The Al–Pt antisite pair in rhombohedral Sc$_{12}$Al$_{3}$GePt$_{2}$O$_{6}$ (R$\bar{3}$m) (charge: 0) was studied in ML-r2SCAN meta-GGA, where its site-exchange energy for two neighboring atoms equals 0.83 eV. The Cd–Se antisite pair in hexagonal Zn$_{2}$Cd$_{3}$Se$_{3}$S$_{2}$ (P6$_{3}$mc) (charge: 0) was studied in ML-r²SCAN+rVV10, where its site-exchange energy for two neighboring atoms equals 3.94 eV. Within ML-r²SCAN+rVV10, the Se–Zn antisite pair in tetragonal Zn$_{2}$TeSe (I$\bar{4}$2d) (charge: 0) is found to have a site-exchange energy for two neighboring atoms of 5.63 eV. Within ML-r2SCAN meta-GGA, Li and Co on each other's sites in LiCo2Te4 (P3m1) (charge: 0) is found to have a site-exchange energy for two neighboring atoms of 0.33 eV. Within ML-r²SCAN+rVV10, the P–Sb antisite pair in cubic Al$_{4}$Sb$_{3}$P (P$\bar{4}$3m) (charge: 0) is found to have a site-exchange energy for two neighboring atoms of -0.15 eV. The Ba–Y antisite pair in orthorhombic BaYZn$_{7}$Ag$_{3}$ (Cmcm) (charge: 0) was studied in ML-r2SCAN meta-GGA, where its site-exchange energy for two neighboring atoms equals 0.48 eV. The S–Cd antisite pair in orthorhombic Y$_{28}$Cd$_{7}$Cu$_{2}$S$_{15}$ (Cmcm) (charge: 0) was studied in ML-r2SCAN meta-GGA, where its site-exchange energy for two neighboring atoms equals 1.43 eV. The B–Rh antisite pair in perovskite-type LaRh$_{3}$B (charge: 0) was studied in ML-r2SCAN meta-GGA, where its site-exchange energy for two neighboring atoms equals 3.57 eV. Within ML-r2SCAN meta-GGA, the Ni–Pt antisite pair in cubic Ni$_{3}$PtO (Pm$\bar{3}$m) (charge: 0) is found to have a site-exchange energy for two neighboring atoms of 1.04 eV. Within ML-r2SCAN meta-GGA, the Sb–Ta antisite pair in cubic TaOsSb (F$\bar{4}$3m) (charge: 0) is found to have a site-exchange energy for two neighboring atoms of 2.62 eV. Within ML-r2SCAN meta-GGA, the Sn–Zn antisite pair in triclinic ZnSnAs$_{2}$ (zinc tin arsenide) (P1) (charge: 0) is found to have a site-exchange energy for two neighboring atoms of 0.54 eV. The Hg–Mo antisite pair in monoclinic Hg$_{2}$MoO$_{4}$ (mercurous molybdate) (P2$_{1}$/c) (charge: 0) was studied in ML-r2SCAN meta-GGA, where its site-exchange energy for two neighboring atoms equals 3.86 eV. Within ML-r2SCAN meta-GGA, La and Na on each other's sites in Na3LaTa4O12 (Im-3) (charge: 0) is found to have a site-exchange energy for two neighboring atoms of 0.74 eV. The Mg–B antisite pair in rhombohedral Mg$_{3}$B$_{2}$ (R$\bar{3}$m) (charge: 0) was studied in ML-r²SCAN+rVV10, where its site-exchange energy for two neighboring atoms equals 2.97 eV. Within ML-r2SCAN meta-GGA, the Bi–Pt antisite pair in tetragonal BiPt$_{5}$P (P4/mmm) (charge: 0) is found to have a site-exchange energy for two neighboring atoms of 1.96 eV. Within ML-r2SCAN meta-GGA, the Sr–Y antisite pair in tetragonal SrY$_{2}$MnS$_{5}$ (I4/mcm) (charge: 0) is found to have a site-exchange energy for two neighboring atoms of 1.01 eV. Within ML-r2SCAN meta-GGA, the Ga–Ti antisite pair in tetragonal Y$_{2}$TiGaN (P4/mmm) (charge: 0) is found to have a site-exchange energy for two neighboring atoms of 2.98 eV. Within ML-r²SCAN+rVV10, the Se–Cr antisite pair in rhombohedral Cr$_{4}$Se$_{3}$S$_{3}$ (R3) (charge: 0) is found to have a site-exchange energy for two neighboring atoms of 5.39 eV. The Co–Mg antisite pair in hexagonal Y$_{3}$MgCo$_{6}$Ag$_{9}$ (P6/mmm) (charge: 0) was studied in ML-r2SCAN meta-GGA, where its site-exchange energy for two neighboring atoms equals 0.63 eV. Within ML-r2SCAN meta-GGA, the Ag–Sb antisite pair in tetragonal HoAgSb$_{2}$ (P4/nmm) (charge: 0) is found to have a site-exchange energy for two neighboring atoms of 2.13 eV. Within ML-r²SCAN+rVV10, the Ge–In antisite pair in tetragonal In$_{4}$GeAs$_{3}$ (I$\bar{4}$2m) (charge: 0) is found to have a site-exchange energy for two neighboring atoms of 0.27 eV. The Co–Ni antisite pair in cubic NiCo$_{7}$ (Fm$\bar{3}$m) (charge: 0) was studied in ML-r2SCAN meta-GGA, where its site-exchange energy for two neighboring atoms equals -0.03 eV. Within ML-r2SCAN meta-GGA, the Ag–Zn antisite pair in orthorhombic AgZnVO$_{4}$ (Pnma) (charge: 0) is found to have a site-exchange energy for two neighboring atoms of 0.78 eV. Fe and Al on each other's sites in FeAl (P6/mmm) (charge: 0) was studied in ML-r2SCAN meta-GGA, where its site-exchange energy for two neighboring atoms equals 1.60 eV. Within ML-r2SCAN meta-GGA, the Zn–Ti antisite pair in monoclinic TiZn$_{13}$ (C2/m) (charge: 0) is found to have a site-exchange energy for two neighboring atoms of 1.28 eV. The Hf–Ti antisite pair in orthorhombic TiHf$_{7}$O$_{16}$ (Immm) (charge: 0) was studied in ML-r2SCAN meta-GGA, where its site-exchange energy for two neighboring atoms equals -0.18 eV. The Pt–Y antisite pair in tetragonal YPt$_{2}$ (I4/mmm) (charge: 0) was studied in ML-r2SCAN meta-GGA, where its site-exchange energy for two neighboring atoms equals 3.69 eV. The Zr–S antisite pair in rhombohedral Ba$_{3}$Zr$_{2}$S$_{6}$ (R$\bar{3}$c) (charge: 0) was studied in ML-r²SCAN+rVV10, where its site-exchange energy for two neighboring atoms equals 5.93 eV. Within ML-r²SCAN+rVV10, the P–Zr antisite pair in tetragonal ZrP$_{2}$Se$_{6}$ (P4$_{2}$/m) (charge: 0) is found to have a site-exchange energy for two neighboring atoms of 2.01 eV. Within ML-r2SCAN meta-GGA, the Zn–Sr antisite pair in tetragonal Sr$_{2}$RhZn$_{3}$Sn$_{4}$ (P$\bar{4}$m2) (charge: 0) is found to have a site-exchange energy for two neighboring atoms of 2.08 eV. Within ML-r2SCAN meta-GGA, the Na–Zn antisite pair in orthorhombic Na$_{2}$ZnBr$_{4}$ (Pnma) (charge: 0) is found to have a site-exchange energy for two neighboring atoms of 1.20 eV.